Machine-learning estimates, not calculations

When cubic Cs(111) deposited on cubic Pt(110) is calculated with ML-r2SCAN+rVV10, the ideal work of separation is 1.74 J m-2.